Output of a DFT surrogate for possibly hypothetical materials:

We ran ML-r²SCAN on Na3CaB5O10 (P-1) and found that its effective mass of holes is 12.0 m₀. We ran ML-r²SCAN+U+rVV10 on K3Mo2Br9 (P6_3/m) and found that its effective mass of holes is 4.6 m₀. We ran ML-r²SCAN+U on RbMoSbO6 (Imma) and found that its effective mass of holes is 2.60 m₀. When Cs2PoO3 (P-3) is calculated with ML-r²SCAN+rVV10, the effective mass of holes is 4.7 m₀. When K2EuNb5O15 (Pbam) is calculated with ML-r²SCAN, the effective mass of holes is 5.5 m₀. We ran ML-r²SCAN on Sc2S3 (Ia-3) and found that its effective mass of holes is 0.95 m₀. When WAs2O7 (C2) is calculated with ML-r²SCAN+U, the effective mass of holes is 4.1 m₀. When Sr4Sb2Te (I4/mmm) is calculated with ML-r²SCAN+rVV10, the effective mass of holes is 0.62 m₀. We ran ML-r²SCAN+U on Cr2(GeO4)3 (P21/c) and found that its effective mass of holes is 4.9 m₀. When K8BiAuCO8 (Pmm2) is calculated with ML-r²SCAN+rVV10, the effective mass of holes is 5.0 m₀. We ran ML-r²SCAN+rVV10 on Ba3CaSn4Te12 (Ama2) and found that its effective mass of holes is 0.96 m₀. We ran ML-r²SCAN on BaCuScSeS2 (P21) and found that its effective mass of holes is 0.97 m₀. We ran ML-r²SCAN on Na3La2(BO3)3 (Amm2) and found that its effective mass of holes is 3.12 m₀. We ran ML-r²SCAN+rVV10 on Na2SrPuBr8 (P3m1) and found that its effective mass of holes is 3.9 m₀. We ran ML-r²SCAN+rVV10 on C2HAg2ClN2Se2 (P2_1/c) and found that its effective mass of holes is 2.37 m₀. When PbAu2O5 (Pmn2_1) is calculated with ML-r²SCAN+rVV10, the effective mass of holes is 2.79 m₀. We ran ML-r²SCAN+rVV10 on Cs2RbK3H6 (C2/m) and found that its effective mass of holes is 1.26 m₀. When Sr2CoMoO6 (P2_1/c) is calculated with ML-r²SCAN+U, the effective mass of holes is 4.9 m₀. We ran ML-r²SCAN on Rb2CaPu3O12 (P-1) and found that its effective mass of holes is 13.8 m₀. When Se5H7O2Tl (Iba2) is calculated with ML-r²SCAN+rVV10, the effective mass of holes is 1.43 m₀. When Cs2BaCeTe4 (C2) is calculated with ML-r²SCAN+rVV10, the effective mass of holes is 1.81 m₀. We ran ML-r²SCAN+U+rVV10 on PbNi2Te3O8H2 (P2_1/c) and found that its effective mass of holes is 4.5 m₀. We ran ML-r²SCAN on Zr2Ni2InBi (I-42d) and found that its effective mass of holes is 1.06 m₀. We ran ML-r²SCAN+rVV10 on Na2CeCl6 (R-3) and found that its effective mass of holes is 5.6 m₀. We ran ML-HSE06 with spin-orbit coupling where it matters, averaged at 300 K on RbTlCdCl6 (P312) (carriers: both) and found that its ⟨mh*⟩ (HSE06) is 8.9 m₀. We ran ML-r²SCAN on LiBiPbO4 (Imma) and found that its effective mass of holes is 1.65 m₀. We ran an ML model of a calculation of effective masses (r²SCAN on HSE06's structure, without spin-orbit coupling) on Be2Ge3CN4 (P-4m2) and found that its mean hole effective mass mh* is 0.78 m₀. We ran ML-r²SCAN on MgScTa4Ti7BO28 (R3) and found that its effective mass of holes is 5.9 m₀. When GaBr2 (C2/m) is calculated with ML-r²SCAN+U+rVV10, the effective mass of holes is 1.50 m₀. We ran ML-r²SCAN+U on C8H14N2O7 (P222_1) and found that its effective mass of holes is 9.3 m₀. When BaLaAgSe3 (P21/m) is calculated with ML-r²SCAN+rVV10, the effective mass of holes is 1.07 m₀. We ran ML-r²SCAN+rVV10 on CsRb3Fe2S5 (P1) and found that its effective mass of holes is 10.2 m₀.